Calculated results with some random noise added

When substitutional As on the N sublattice diffusing with a N vacancy in the +1 charge state in BN (zinc-blende) is calculated with approximate HSE06, the migration barrier (in all three dimensions) is 7.16 eV.
We ran approximate HSE06 on a S_C substitution next to substitutional silicon on the carbon sublattice in C [Fd-3m] and found that its pair binding energy (S_C(+1) + Si_C(0) → S_C–Si_C(+1)) is 0.2 eV.
When Ag on Cd's site in zinc-blende CdTe is calculated with approximate HSE06, the transition level above valence band (0/-1) is 0.41 eV.
We ran approximate HSE06 on a complex of Si substituting for Ga and a N_i interstitial in wurtzite GaN and found that its ε(+2/+1) referenced to the valence band edge is 1.25 eV.
When the first-neighbour pair formed by one H atom in an interstitial position and a single H interstitial in wurtzite BeO [P63mc] is calculated with approximate HSE06, the binding energy associated with H_i(+1) + H_i(+1) → H_i–H_i(+2) is -0.37 eV.
We ran approximate HSE06 on the Cl_O-Na_Cu pair in Cu2O [Pn-3m] (remark: Cl_O–Na_Cu(-1) has rearranged away from the named sites) and found that its transition level above valence band (+1/-1) is 1.46 eV.
When the Bi_Si-C_Si pair in silicon is calculated with approximate HSE06, the binding energy when E_F lies at the valence band's top is -0.05 eV.
When Co migration by the interstitial mechanism in ZnS [F-43m] (zinc-blende, charge +1, unpaired electrons: 2) is calculated with approximate HSE06, the diffusion barrier (in all three dimensions) is 0.34 eV.
We ran approximate HSE06 on Li on Mg's site next to a vacancy of Mg in rock-salt MgO and found that its binding energy (positive if they attract) (Li_Mg(-1) + v_Mg(-2) → Li_Mg–v_Mg(-3)) is -0.74 eV.
When substitutional carbon on the oxygen sublattice next to an Y_Zr substitution in HfZrO4 [Pc] (an ordered alloy) is calculated with approximate HSE06 (remark: the host may rearrange around C_O–Y_Zr(+3)), the energy of the +3/+2 transition above the valence band top is 2.71 eV.
When the +1 state of K atom at an interstitial site in SiO2 [P3221] (α-quartz) is calculated with approximate r2SCAN, the rate-limiting migration barrier (along [0 0 1]) is 0.09 eV.
We ran approximate HSE06 on a Si_Al substitution beside substitutional Si on the Al sublattice in θ-Al2O3 and found that its (+2/0) level measured from the valence band maximum is 5.11 eV.
We ran approximate HSE06 on Mo substituting for Ga in monoclinic Ga2O3 and found that its location of ε(+1/0) above the valence band edge is 2.97 eV.
We ran approximate HSE06 on a Ti_Hf substitution beside Si replacing a Hf atom in hafnon (HfSiO4) and found that its binding energy for E_F pinned at mid-gap is 0.19 eV.
When the B_Ge substitutional defect paired with P occupying one Si site at nearest-neighbour distance in SiGe, ordered as zinc blende (the real alloy is random) is calculated with approximate HSE06 (remark: P_Si(+1) can rearrange into a lower defect), the binding energy (positive if they attract) (B_Ge(-1) + P_Si(+1) → B_Ge–P_Si(0)) is 0.07 eV.
We ran approximate HSE06 on a complex of a vacancy on the indium site and interstitial hydrogen in bixbyite In2O3 and found that its complex binding energy with E_F at the conduction band's bottom is 2.61 eV.